Machine-learning estimates, not calculations

{"compound": "Im3̄m Fe(110)/Pnma CuSbS₂(100) stack", "method": "ML-predicted r2SCAN+rVV10", "remark": "this method failed a lab check: work of separation", "work of separation (WoS) [J m⁻²]": 2.64}
{"compound": "P213 RhSi(111) on R-3m AgScO2(0001)", "method": "ML-predicted r2SCAN+rVV10", "remark": "this method failed a lab check: work of separation", "work of separation (WoS) [J m⁻²]": 2.71}
{"compound": "R3̄m NaYS₂(0001)/Fm3̄m Tl₂PtCl₆(111) stack", "method": "ML-predicted r2SCAN+rVV10", "work of separation (WoS) [J m⁻²]": 0.49}
{"compound": "Fm-3m SrTe(100) on P21/m TiS3(10-1)", "method": "ML-predicted r2SCAN+rVV10", "work of separation (WoS) [J m⁻²]": 0.4}
{"compound": "P3̄m1 SnS₂(0001)/I4/mmm Ba₂PbO₄(001) stack", "method": "ML-predicted r2SCAN+rVV10", "work of separation (WoS) [J m⁻²]": 0.42}
{"compound": "Pmn2₁ Cu₃PSe₄(110)/R3̄m MgCN₂(011̄2) stack", "method": "ML-predicted r2SCAN+rVV10", "work of separation (WoS) [J m⁻²]": 0.28}
{"compound": "P63/mmc Be(10-11) on P21/c BaO2H2(001)", "method": "ML-predicted r2SCAN+rVV10", "remark": "this method failed a lab check: work of separation", "work of separation (WoS) [J m⁻²]": 0.44}
{"compound": "R3̄c Ga₂O₃(0001)/R3̄ ZnPdF₆(0001) stack", "method": "ML-predicted r2SCAN+rVV10", "work of separation (WoS) [J m⁻²]": 1.77}
{"compound": "Fm3̄m PbSe(110)/I4/mcm Ba₃SiO₅(112) stack", "method": "ML-predicted r2SCAN+rVV10", "work of separation (WoS) [J m⁻²]": 0.73}
{"compound": "Cmcm SrSn(111)/P6₃/mmc Zr(101̄0) stack", "method": "ML-predicted r2SCAN+rVV10", "work of separation (WoS) [J m⁻²]": 1.91}
{"compound": "rock salt-structured ScN(001) covered by CuPd(110)", "method": "ML-predicted r2SCAN+rVV10", "remark": "this method failed its lab check", "interfacial cleavage energy [J m⁻²]": 1.78}
{"compound": "Pa3̄ PdAs₂(110)/Im3̄m Na(110) stack", "method": "ML-predicted r2SCAN+rVV10", "work of separation (WoS) [J m⁻²]": 1.34}
{"compound": "Ru(0001) on OsB2(110) (ruthenium diboride structure)", "method": "ML-predicted r2SCAN+rVV10", "remark": "this method has passed no lab check, and failed one on pairs that react", "interfacial cleavage energy [J m⁻²]": 4.7}
{"compound": "F4̄3m CuCl(110)/F4̄3m ScAuSn(110) stack", "method": "ML-predicted r2SCAN+rVV10", "work of separation (WoS) [J m⁻²]": 1.26}
{"compound": "P-6m2 NbN(10-10) on Pnna BiTaO4(010)", "method": "ML-predicted r2SCAN+rVV10", "remark": "this method failed a lab check: work of separation", "work of separation (WoS) [J m⁻²]": 0.41}
{"compound": "P3₁21 GeO₂(011̄1)/R3̄c GaF₃(101̄4) stack", "method": "ML-predicted r2SCAN+rVV10", "work of separation (WoS) [J m⁻²]": 1.36}
{"compound": "Fm3̄m ScSb(100)/R3̄m RbTmO₂(101̄1) stack", "method": "ML-predicted r2SCAN+rVV10", "remark": "this method failed a lab check: work of separation", "work of separation (WoS) [J m⁻²]": 0.41}
{"compound": "Fm-3m Cu(110) on Pm-3m AuZn(111)", "method": "ML-predicted r2SCAN+rVV10", "work of separation (WoS) [J m⁻²]": 2.79}
{"compound": "antifluorite-structured Na₂O(111) covered by Zr(0001)", "method": "ML-predicted r2SCAN+rVV10", "remark": "this method failed a lab check: a work of adhesion's change between two substrates", "interfacial cleavage energy [J m⁻²]": 0.7}
{"compound": "P6₂22 NbGe₂(101̄0)/Fm3̄m Rh₂P(110) stack", "method": "ML-predicted r2SCAN+rVV10", "work of separation (WoS) [J m⁻²]": 3.01}
{"compound": "I4/mmm TiGa₃(001)/I4̄ Cu₂ZnSnS₄(100) stack", "method": "ML-predicted r2SCAN+rVV10", "remark": "this method failed a lab check: work of separation", "work of separation (WoS) [J m⁻²]": 1.94}
{"compound": "I4/mcm Ta5Si3(101) on Pm-3m ScPd3(111)", "method": "ML-predicted r2SCAN+rVV10", "work of separation (WoS) [J m⁻²]": 3.8}
{"compound": "P21/m Ir4Si5(001) on R-3m PtCoO2(0001)", "method": "ML-predicted r2SCAN+rVV10", "work of separation (WoS) [J m⁻²]": 5.74}
{"compound": "Na(110) on B-ended W2B(001) (CuAl2 structure)", "method": "ML-predicted r2SCAN+rVV10", "remark": "this method has passed no lab check, and failed one on pairs that react", "interfacial cleavage energy [J m⁻²]": 1.6}
{"compound": "Imm2 Cu2SnTe3(010) on I4/mmm Ba2PbO4(112)", "method": "ML-predicted r2SCAN+rVV10", "remark": "this method failed a lab check: work of separation", "work of separation (WoS) [J m⁻²]": 0.72}
{"compound": "Ti-terminated tetragonal perovskite-structured PbTiO₃(100) covered by In(101)", "method": "ML-predicted r2SCAN+rVV10", "remark": "this method failed a lab check: a work of adhesion's change between two substrates", "interfacial cleavage energy [J m⁻²]": 0.65}
{"compound": "Fm3̄m YP(100)/P4/nmm ThOS(001) stack", "method": "ML-predicted r2SCAN+rVV10", "remark": "this method failed a lab check: work of separation", "work of separation (WoS) [J m⁻²]": 1.27}
{"compound": "C49-structured HfSi₂(111) covered by Ca(001)", "method": "ML-predicted r2SCAN+rVV10", "remark": "this method has passed no lab check, and failed one on pairs that react", "interfacial cleavage energy [J m⁻²]": 2.3}
{"compound": "P63/mmc Ti(10-10) on I4/mcm RbN3(100)", "method": "ML-predicted r2SCAN+rVV10", "remark": "this method failed a lab check: work of separation", "work of separation (WoS) [J m⁻²]": 1.08}
{"compound": "R3̄c LaAlO₃(011̄2)/Cmcm Gd₃NbO₇(010) stack", "method": "ML-predicted r2SCAN+rVV10", "work of separation (WoS) [J m⁻²]": 3.07}
{"compound": "tugarinovite-structured WO₂(100) covered by Rh(001)", "method": "ML-predicted r2SCAN+rVV10", "remark": "this method has passed no lab check, and failed one on pairs that react", "interfacial cleavage energy [J m⁻²]": 2.41}
{"compound": "Fm-3m LaMg3(110) on P63/mcm Ti5Si3(10-10)", "method": "ML-predicted r2SCAN+rVV10", "work of separation (WoS) [J m⁻²]": 2.8}